Estimates, from a fitted model

ML-estimated band gap [eV]:
WO2.8F0.2, 3.2
GeS₀.₁Se₀.₉, 1.2
C₀.₀₃Si₀.₉₇O₂, 8.6
Ni3TeS6 [R3], 0.70
Ca₂MgN₂, 2.4
Li₀.₉Cu₁.₁SrSnS₄, 2.1
Sr2TaCoO6 [Fm-3m], 2.1
Zn₀.₇₅Cd₀.₂₅As₂, 1.0
RbSc(SiO₃)₂, 6.4
CsAlBr₃ [I4/mmm], 3.9
Pt₂SbS₂I₃ [Cmcm], 1.3
GaAs₀.₉₉N₀.₀₁, 1.3
Ti₄Sn₂O₉F₂, 2.5
HfMgSe₃O₁₂, 4.8
Ca₃W₂O₉, 3.9
KCl₂, 3.4